Estimates, from a fitted model

# ML-estimated band gap [electron volts]; ML-estimated Young's modulus [GPa]
Cs2SnI5.74Cl0.26 1.30 12.9
Al0.9In0.1N 4.96 286
In0.9Hg0.1Sb0.66Te0.34 0.43 48.3
LiEuP (F-43m) 0.87 83
B2KO15TaW3 3.44 99
titanium zirconium oxide (Ti0.98Zr0.02O2) 3.18 261
Nd4Sn3S11.95Se0.05 1.51 85
NaP0.6As0.4PdS4 1.85 26.8
silver gallium aluminum telluride (AgGa0.57Al0.43Te2) 1.65 47.4
ErHgRb5S3Se2 2.55 31.7
Ge0.94Si0.06O2 5.01 94
Cs3.75K1.25Nb2S4Cl9 2.34 20.4
Cs4BaBr6 6.56 19.3
BiMnNdI0.05O4.95 1.69 142
calcium cadmium selenide (CaCdSe2) 2.63 65
AsBiS2Te 0.60 45.3
Li19Tl3Te14 1.13 25.3
barium tin sulfide (Ba3SnS5) 2.64 51
Li2ZnGe2S6 3.33 52
LaO8RbTe3 3.59 51
Eu2FeNa5S10Sn2 1.89 48.0
Cd3P1.6As0.4 0.41 64
AsPRu0.99Fe0.01 (Pmn21) 0.78 294
cesium zirconium silver selenide (CsZrAgSe3) 1.13 43.7